Surrogate-model predictions for known or invented materials (not simulated directly).

compound	space group	case	method	remark	result
MgSiO3	C2/c	neutral oxygen vacancy defect (Vac_O), O-rich	ML-r2SCAN meta-GGA	-	formation energy 6.0 eV
K3AsSe3	P213	-	ML-r²SCAN+rVV10	-	formation energy -1.1 eV/atom
hexagonal AuSn(0001) on top of orthorhombic SiSe2(010)	-	-	ML-r²SCAN+rVV10 with HSE06 band edges	this method failed a lab check	electron barrier 0.5 eV
Zr3Pd4Sb4	I-42m	-	ML-r2SCAN meta-GGA	-	formation energy -0.8 eV/atom
LaErSc2O6	R3	-	ML-r2SCAN meta-GGA	-	static dielectric constant 23
AlGa2S5	P-3	-	ML-r²SCAN+U	-	formation energy -0.8 eV/atom
RbNaS	Pnma	iron at an interstitial site (Fe_i)	ML-r²SCAN+rVV10 with HSE06 band edges	further charges may be stable	transition level above valence band (+1/0) 2.6 eV
Cs3NaNp2S6	C2/m	-	ML-r²SCAN+rVV10	-	mean electron effective mass 12 m_e